Compound  Space group  Theory  Poisson ratio
tetragonal lanthanum cobalt nitride (La3Co2N)  No. 123  ML-DFT-r2SCAN  0.29